About these data: all values are estimated by a machine-learned model of the named method and are neither calculated nor measured. Some random noise has been added.

We consider vanadium at an interstitial site complexed with a Ga monovacancy in GaSb, for which the surrogate HSE06 complex binding energy (energy released on pairing) for neutral pair from neutral constituents is about 3.0 eV.
In surrogate HSE06, the complex binding energy (positive if bound) for neutral defects associated with the Ni interstitial next to an As atom occupying a Te lattice site (Ni(i)–As(Te)) in CdTe is about 1.40 eV.
Result for the (Ru_i–N_i) defect complex in cubic C (carbon) (No. 227), surrogate HSE06 level, E_bind (energy released on pairing) for neutral pair from neutral constituents: about 6.2 eV.
Question: For Se on C's site next to interstitial Ni in 3C-SiC (F-43m), what is the binding energy (positive if they attract) (between neutral defects) in surrogate HSE06? Answer: 0.6 eV.
In the case of P on Ga's site next to interstitial N in zinc-blende GaSb (F-43m), the binding energy Eb (energy released on pairing) for neutral defects from surrogate HSE06 is 1.84 eV.
